A fitted model's guesses for known or invented materials:

1. melt-quenched amorphous NaSrOxNy (Na:Sr = 56:44, O:N = 85:15): ML-r2SCAN (remark: a learned potential made the glass) static dielectric constant 13
2. K6HgF8 (space group R-3), S on F's site, in the growth that favours it most: ML-r2SCAN with HSE06 band edges (remark: further charges may be stable) defect formation energy with E_F halfway between the VBM and CBM 4.0 eV
3. rhombohedral Al₂Gd₂SrO₇ (space group R3m, No. 160): ML-HSE06 (remark: without LO-TO splitting) highest Γ-point phonon frequency 794 cm^-1
4. Mg2Ir3PdSn4 (space group P-4m2): ML-r2SCAN estimated bandgap energy 0.0 eV
5. rhombohedral Sn₂GaTiSbO₁₀ (space group R3c, No. 161): ML-r2SCAN static dielectric constant κ 18
6. Ba2ScV3O11 (space group P21/c): ML-HSE06 estimated bandgap energy 4.8 eV
7. amorphous 33.3Al2O3–37.3SiO2–14.7SrO–14.7ZrO2 (mol%): ML-r2SCAN+rVV10 (remark: a learned potential made the glass) Young's modulus E 97 GPa
8. interface between WRh₃ and Si(111), with In segregated at the interface: ML-r2SCAN with HSE06 band edges (remark: this method failed a lab check) Schottky barrier height for electrons 0.7 eV